ML estimates for materials that may not exist

Rb<sub>4</sub>InGa<sub>4</sub>Au<sub>3</sub>O<sub>14</sub> [P2<sub>1</sub>3]
functional: ML-DFT (r2SCAN)
heat of formation: -1.5 eV/atom

RbAuNpSe3 [Cmcm]
functional: ML-r2SCAN+rVV10
heat of formation: -1.3 eV/atom

Ti<sub>2</sub>Be<sub>7</sub>ZnIr<sub>2</sub> [P2/m]
functional: ML-DFT (r2SCAN)
heat of formation: -0.5 eV/atom

RaSrCe<sub>2</sub>As<sub>4</sub> [Pm]
functional: ML-r2SCAN+rVV10
heat of formation: -1.4 eV/atom

Ge<sub>2</sub>S [Pnnm]
functional: ML-DFT (PBEsol)
heat of formation: -0.1 eV/atom

ThScGe<sub>3</sub> [P6<sub>3</sub>/mmc]
functional: ML-DFT (r2SCAN)
heat of formation: -0.7 eV/atom

Sc5Ga3 [I4/mcm]
functional: ML-DFT (r2SCAN)
heat of formation: -0.6 eV/atom

Sm<sub>2</sub>Ni<sub>3</sub>B<sub>4</sub>Ir<sub>3</sub> [P2<sub>1</sub>/m]
functional: ML-DFT (r2SCAN)
heat of formation: -0.7 eV/atom

Hf<sub>3</sub>Ta<sub>2</sub>Ge<sub>2</sub>As<sub>2</sub> [Pnma]
functional: ML-DFT (r2SCAN)
heat of formation: -0.7 eV/atom

OsTeS [C2]
functional: ML-r2SCAN+rVV10
heat of formation: -0.3 eV/atom

Mg<sub>2</sub>ZnAl<sub>3</sub> [P-6m2]
functional: ML-DFT (r2SCAN)
heat of formation: 0.0 eV/atom

K<sub>4</sub>VF<sub>6</sub> [R-3c]
functional: ML-r2SCAN+U
heat of formation: -3.0 eV/atom